Q: What does ML-r2SCAN give for CrYP (210) (Pnma)?
A: The surface energy σ is 1.26 J/m^2.

Task: estimate the ML-r2SCAN+rVV10 with HSE06 band edges result for the P4̄m2 AlInAs₂(100) [zincblende (110)]/P4₂/mnm GeO₂(110) heterojunction, coincidence cell 4.
Answer: ΔE_v (AlInAs₂ relative to GeO₂) 2.76 eV

Q: What does ML-r2SCAN+rVV10 with HSE06 band edges give for the v_S defect in La₁₀PbS₁₆ (P4̄) (remark: further charges may be stable)?
A: The transition level ε(-1/0) measured from the VBM is 2.23 eV.

Task: estimate the ML-r2SCAN+rVV10 with HSE06 band edges result for the F_Te defect in SbSiTe₃ (R3̄) (remark: further charges may be stable).
Answer: transition level ε(0/+1) measured from the VBM 0.53 eV

Task: estimate the ML-r2SCAN result for the (114) surface of Ba5Rb2O8 (Immm).
Answer: valence band maximum below the vacuum level 2.51 eV

Task: estimate the ML-r2SCAN+rVV10 result for fluorite-structured BaF₂(111) with a Ti(0001) overlayer (remark: this method failed a lab check).
Answer: ideal work of separation 0.96 J/m^2

Q: What does ML-HSE06 give for Pb₃As₂O₈ (R3̄m)?
A: The predicted bandgap energy is 4.35 eV.

Q: What does ML-r2SCAN give for the C–Ni exchange defect in Ni₇Ba₃C₂ (R3̄m) (charge: 0)?
A: The ΔE for site exchange of a nearby atom pair is 2.67 eV.